Machine-learning estimates, not calculations

ML-r2SCAN+rVV10 run on LaZn₅ (0001) on a ScBO₃ (10-11) substrate (remark: this method failed a lab check: work of separation) finished: W_sep = 0.9 J/m2
ML-r2SCAN+rVV10 run on R3m InSe(0001) on P42/nmc ZrO2(001) finished: W_sep = 0.3 J/m2
ML-r2SCAN+rVV10 run on Pnma ZrGe(010) on P-3m1 Tm2O2S(01-11) (remark: this method failed a lab check: work of separation) finished: W_sep = 1.5 J/m2
ML-r2SCAN+rVV10 run on P4/mmm MnPt(101) on Pm-3m TiIr3(111) finished: W_sep = 4.8 J/m2
ML-r2SCAN+rVV10 run on Zr₅Al₃C (10-11) on a FeRh (110) substrate finished: W_sep = 3.3 J/m2
ML-r2SCAN+rVV10 run on NiAl (110) on a ZnV₂O₆ (201) substrate (remark: this method failed a lab check: work of separation) finished: W_sep = 1.4 J/m2
ML-r2SCAN+rVV10 run on SrPd₅ (10-10) on a KErTe₂ (10-11) substrate (remark: this method failed a lab check: work of separation) finished: W_sep = 1.5 J/m2
ML-r2SCAN+rVV10 run on P6422 TaSi2(0001) on Pm-3m LaMg(111) finished: W_sep = 2.5 J/m2